Values estimated by a neural network for materials that may not exist:

- NiAs2/AlN (000-1) Schottky contact: ML-r2SCAN with HSE06 band edges (remark: this method failed a lab check) electron barrier 3.04 eV